Estimated by a model fitted to DFT

alpha-quartz SiO2, nearest-neighbor pair of a lithium interstitial and germanium at a silicon site | surrogate HSE06 (remark: shallow levels aren't counted) | +1/-1 thermodynamic level (from VBM): 5.45 eV
monoclinic HfO2, one Ta atom in place of a host Hf atom and Sc occupying one Hf site on neighbouring sites | ML-estimated HSE06 | energy released by the reaction Sc_Hf(0) + Ta_Hf(+1) → Sc_Hf–Ta_Hf(+1): 0.07 eV
α-Al2O3 (R-3c), Li_Al-O_i pair | ML-estimated HSE06 | energy lowering upon pairing, Li_Al(+1) + O_i(+1) → Li_Al–O_i(+2): 1.48 eV
MgO, interstitial Sb, q = +1, rock-salt | ML-r2SCAN | migration enthalpy: 0.98 eV
hexagonal GaN, Ti substituting for Ga beside Ge at a Ga site | estimated HSE06 | binding energy (positive if they attract) (Ge_Ga(+1) + Ti_Ga(+1) → Ge_Ga–Ti_Ga(+2)): -0.44 eV
monoclinic ZrO2, single N atom replacing O and K at an interstitial site on neighbouring sites | surrogate HSE06 (remark: shallow levels aren't counted) | transition level for +3/0 relative to the VBM: 1.62 eV
3C-SiC (F-43m), nearest-neighbor pair of In on the C site and Cl at a Si site | surrogate HSE06 | binding energy (positive if they attract) (between neutral defects): 3.03 eV
cubic Y2O3, complex of Mg replacing an Y atom and interstitial O | surrogate HSE06 (remark: shallow levels aren't counted) | transition level for +1/0 relative to the VBM: 1.11 eV